Compound; Functional; Remark; Density (d) [g/cm3]
amorphous Co53Nb13Ni34; ML-r²SCAN; a learned potential made the glass; 8.97
amorphous Si0.32Ga0.29In0.29Zr0.1O1.71; ML-r2SCAN+rVV10; a learned potential made the glass; 4.71
amorphous Ga64N17Zr12Si7 oxynitride with 35% N; ML-r2SCAN+rVV10; a learned potential made the glass; 5.02
amorphous Ge10La36Te54; ML-r2SCAN+rVV10; a learned potential made the glass; 5.94
amorphous Hf52Si27Ba13Ti8 oxide; ML-r2SCAN+rVV10; a learned potential made the glass; 6.38
amorphous Si0.7Ta0.16P0.14O2.15; ML-r2SCAN+rVV10; a learned potential made the glass; 3.09
amorphous Si52La36Y12 oxynitride with 19% N; ML-r2SCAN+rVV10; a learned potential made the glass; 4.56
amorphous Zr0.49W0.21Ga0.17Sn0.13O2.125; ML-r2SCAN+rVV10; a learned potential made the glass; 5.82
amorphous As18Sb9Se73; ML-r2SCAN+rVV10; a learned potential made the glass; 4.55
amorphous Ge0.53Zr0.33Al0.14O1.93; ML-r2SCAN+rVV10; a learned potential made the glass; 4.46
amorphous Zr0.74W0.26O2.26; ML-r2SCAN+rVV10; a learned potential made the glass; 5.79
amorphous Si0.85Y0.15OxNy (N/(N+O) = 0.48); ML-r2SCAN+rVV10; a learned potential made the glass; 3.18
amorphous P12S17Si20Te51; ML-r2SCAN+rVV10; a learned potential made the glass; 4.09
amorphous Sn0.78Zn0.14Ga0.08O1.82; ML-r2SCAN+rVV10; a learned potential made the glass; 6.42
amorphous Fe66P24Nb10; ML-r²SCAN; a learned potential made the glass; 7.16
amorphous Sn50In39Mg11 oxide; ML-r2SCAN+rVV10; a learned potential made the glass; 6.46